{"formula": "junction between Cd0.9375Hg0.0625S and Mg0.875Hg0.125Se, coherently strained to (001)-oriented Zn0.5Mg0.5Se", "xc": "ML-HSE06+SOC", "remark": "this method failed a lab check", "hole barrier from the first layer into the second [eV]": -0.06}